* BaFe2Ga9 in P6/mmm, No. 191, (11-21) slab: ML-r²SCAN WF 4.03 eV
* SrTh2BiSb2 in P-3m1: ML-r2SCAN+rVV10 enthalpy of formation -1.10 eV/atom
* SrHfO3/Y0.5Bi0.5Sc0.25In0.75O3 heterojunction on BaHf0.75Ti0.25O3(001): an ML model of a dielectric-dependent hybrid + SOC (remark: this method failed a lab check) valence band offset E_v(SrHfO3) − E_v(Y0.5Bi0.5Sc0.25In0.75O3) -1.26 eV
* Sc4AgAsSe2 in C2/m: ML-r²SCAN Drude plasma frequency 2.70 eV
* ZnTe0.125Se0.875/Al0.5In0.5P heterojunction on Ge(001): ML-HSE06 + SOC (remark: this method failed a lab check) valence band offset E_v(ZnSe0.875Te0.125) − E_v(In0.5Al0.5P) 0.09 eV
* monolayer HfS2 on PdTe2: ML-r2SCAN+rVV10 with HSE06 band edges (remark: this method failed a lab check) Schottky barrier height for electrons 0.29 eV
* monoclinic Al2O3(100) on a trigonal La2O2S(0001) substrate: ML-r2SCAN+rVV10 with HSE06 band edges valence band offset E_v(Al2O3) − E_v(La2O2S) -1.19 eV
* amorphous Ge53N21Hf17Sc9 oxide: ML-r2SCAN+rVV10 (remark: a learned potential made the glass) density ρ 4.76 g cm⁻³